MgTiMn2 [P4/mmm] was studied in ML-DFT (r2SCAN), where its plasma frequency equals 4.27 eV.